According to ML-r2SCAN with HSE06 band edges, Hf_Y in yttrium fluoride [P63/m] (remark: further charges may be stable) has a charge-state transition level (1+/0) referenced to the VBM of 8.31 eV.
At the ML-DD-RSH-CAM level, Cr_Zn in ZnCr2Se4 [P21/c] (remark: further charges may be stable) shows a charge-state transition level (1+/0) referenced to the VBM of 0.34 eV.
According to ML-HSE06, Sr_Na in NaRa2PuO6 [Fm-3m] (remark: further charges may be stable) has a charge-state transition level (1+/0) referenced to the VBM of 2.67 eV.
According to ML-r2SCAN with HSE06 band edges, As_Ge in ordered Ge0.5Si0.5Se2 [P321] (remark: further charges may be stable) has a charge-state transition level (1+/0) referenced to the VBM of 1.17 eV.
According to ML-r2SCAN with HSE06 band edges, Nb_Rb in RbNbB2O6 [Pna21] (remark: further charges may be stable) has a charge-state transition level (1+/0) referenced to the VBM of 4.37 eV.
At the ML-r2SCAN with HSE06 band edges level, N on O's site in CaAl2O4 [Pnma] (remark: further charges may be stable) shows a charge-state transition level (1+/0) referenced to the VBM of 1.06 eV.
At the ML-r2SCAN with HSE06 band edges level, F_O in AgPtO2 [P2/m] (remark: further charges may be stable) shows a charge-state transition level (1+/0) referenced to the VBM of 1.45 eV.
According to ML-HSE06, La_Ba in gurimite (barium orthovanadate) (remark: further charges may be stable) has a charge-state transition level (1+/0) referenced to the VBM of 4.29 eV.